Surrogate-model predictions

{"compound": "α-quartz GeO2", "space_group": "P3121", "system": "As on O's site next to interstitial Na", "method": "surrogate DFT-HSE06", "remark": "shallow levels aren't counted", "(-2/0) CTL above the VBM [eV]": 5.35}
{"compound": "rutile SnO2", "space_group": "P42/mnm", "system": "Cl on O's site next to S on O's site", "method": "estimated DFT-HSE06", "remark": "shallow levels aren't counted", "(+5/+7) CTL above the VBM [eV]": 0.3}
{"compound": "low quartz (SiO2)", "system": "K-F pair (K_i–F_i)", "method": "ML-DFT-HSE06", "remark": "shallow levels aren't counted", "(-2/0) CTL above the VBM [eV]": 7.41}
{"compound": "zircon-type HfSiO4", "system": "Sr-Ni pair (SrSi–NiSi)", "method": "ML-predicted DFT-HSE06", "remark": "shallow levels aren't counted", "(-4/-3) CTL above the VBM [eV]": 3.73}